| Crystal | Symmetry | System | Theory | Result |
|---|---|---|---|---|
| orthorhombic SnGe₂In₄(001) surface | Imma, No. 74 | - | ML-RPBE | adsorption energy of CH3 by RPBE 0.95 eV |
| cubic GdHf₃N₄(100) surface | Pm3̄m, No. 221 | - | ML-DFT (r2SCAN) | adsorption energy of N by r2SCAN -0.22 eV |
| tetragonal RuIr₄(121) surface | I4/m, No. 87 | - | ML-RPBE | adsorption energy of H by RPBE -0.36 eV |
| orthorhombic Pt₂GeAsS₂(013) surface | Imma, No. 74 | - | an ML model of the study of adsorption in HSE06+D4 (starting from r2SCAN's structures) | adsorption energy of H by HSE06+D4 -0.49 eV |
| orthorhombic Fr₂Ag₂ZrTe₄(130) surface | C222, No. 21 | - | an ML model of the study of adsorption in HSE06+D4 (starting from r2SCAN+rVV10's structures) | adsorption energy of H by HSE06+D4 1.01 eV |
| monoclinic Dy₂Sb₅(101̄) surface | P2₁/m, No. 11 | - | ML-RPBE | adsorption energy of H by RPBE 0.24 eV |
| orthorhombic C₂H₃ClOS(112) surface | Pnma, No. 62 | - | an ML model of the study of adsorption in HSE06+D4 (starting from r2SCAN's structures) | adsorption energy of F by HSE06+D4 0.99 eV |
| orthorhombic Sn₂GeO₆(010) surface | Cmmm, No. 65 | - | an ML model of the study of adsorption in HSE06 (starting from r2SCAN's structures) | adsorption energy of OH by HSE06 1.58 eV |
| tetragonal TbScGe(112) surface | I4/mmm, No. 139 | - | ML-RPBE | adsorption energy of H by RPBE -0.98 eV |
| hexagonal HfCo₃C₄(101̄0) surface | P6₃/m, No. 176 | - | ML-RPBE | adsorption energy of C by RPBE 2.16 eV |
| monoclinic BiCu(PO₄)₂(110) surface | P2₁/m, No. 11 | - | an ML model of the study of adsorption in HSE06+D4 (starting from r2SCAN's structures) | adsorption energy of H2O by HSE06+D4 -0.93 eV |
| orthorhombic Bi₄Se₃O₃(011) surface | Pmc2₁, No. 26 | - | ML-RPBE | adsorption energy of H by RPBE 0.44 eV |
| monoclinic Ag₅GeTe₆(311̄) surface | C2/m, No. 12 | - | an ML model of the study of adsorption in HSE06 (starting from r2SCAN+rVV10's structures) | adsorption energy of H by HSE06 0.08 eV |
| cubic Pd₈N(111) surface | Fm3̄m, No. 225 | - | ML-DFT (r2SCAN) | adsorption energy of Cl by r2SCAN -1.23 eV |
| Na4H12PtRh | Cm | (010) surface | ML-RPBE | adsorption energy of OH by RPBE 0.34 eV |
| Dy3CS2 | Immm | (010) surface | ML-RPBE | adsorption energy of OH by RPBE -1.34 eV |
| monoclinic Er₂FeSi₂(001) surface | C2/m, No. 12 | - | ML-RPBE | adsorption energy of O by RPBE -2.07 eV |
| InB3O6 | Ibam | (130) surface | ML-RPBE | adsorption energy of Cl by RPBE 0.79 eV |
| Sr2Pd2Bi3 | C2/m | (021) surface | ML-RPBE | adsorption energy of CO by RPBE -0.68 eV |
| NbPtGe | Pnma | (013) surface | ML-RPBE | adsorption energy of H by RPBE -0.46 eV |
| tetragonal Ba₁₄Sr₅Ca₁₄Rh₂(103) surface | I4/mmm, No. 139 | - | ML-DFT (r2SCAN) | adsorption energy of H by r2SCAN -0.84 eV |
| cubic MnNi₆Zn(211) surface | Fm3̄m, No. 225 | - | ML-RPBE | adsorption energy of H by RPBE -0.53 eV |
| cubic SrDy₃PN₃(100) surface | Pm3̄m, No. 221 | - | an ML model of the study of adsorption in HSE06 (starting from r2SCAN's structures) | adsorption energy of CO by HSE06 -1.90 eV |
| tetragonal Pd₂Au₂Zn(102) surface | I4/mmm, No. 139 | - | ML-DFT (r2SCAN) | adsorption energy of H2O by r2SCAN -0.43 eV |